Sr3AlCo2As5O20 (P21/c) by ML-r²SCAN => shear modulus μ 41.1 GPa
Ni₇O₁₀V₂Zn (#141) by ML-r²SCAN+U => shear modulus μ 92 GPa
GeLa₂Sb (#63) by ML-r²SCAN+rVV10 => shear modulus μ 32.1 GPa
Cr₃Mo₂W₂ (#166) by ML-r²SCAN => shear modulus μ 126 GPa
Ba₃CdPdZn₆Zr₁₈ (#6) by ML-r²SCAN => shear modulus μ 27.7 GPa
In₂Mg₂Ni₂O₁₂W (#136) by ML-r²SCAN+U => shear modulus μ 84 GPa
HfSn2 (Fddd) by ML-r²SCAN+rVV10 => shear modulus μ 59 GPa
As₂GaMg₆Se₃ (#12) by ML-r²SCAN => shear modulus μ 30.9 GPa